Predictions of a model fitted to DFT for possibly hypothetical materials (not simulated directly).

We ran an ML model of a dielectric-dependent hybrid + spin-orbit coupling on a β-AlIn0.5Ga0.5O3/β-Al1.5In0.25Ga0.25O3 heterostructure, (010) orientation, at the in-plane lattice constant of β-Al0.5Ga1.5O3 (remark: this method failed a lab check) and found that its electron barrier from the first layer into the second is 1.0 eV.

We ran an ML model of a dielectric-dependent hybrid + spin-orbit coupling on a KTaO3/PbSnO3 heterostructure, (001) orientation, at the in-plane lattice constant of Sr0.5Ca0.5Zr0.75Ti0.25O3 (remark: this method failed a lab check) and found that its electron barrier from the first layer into the second is 0.0 eV.

When LaScO3/CaSnO3 on PrScO3(001) is calculated with an ML model of a dielectric-dependent hybrid + spin-orbit coupling (remark: this method failed a lab check), the electron barrier from the first layer into the second is -2.3 eV.

We ran an ML model of a dielectric-dependent hybrid + spin-orbit coupling on a Ca0.5Pb0.5TiO3/Ba0.5Sr0.5TiO3 heterostructure, (001) orientation, at the in-plane lattice constant of NdGaO3 (remark: this method failed a lab check) and found that its electron barrier from the first layer into the second is -0.1 eV.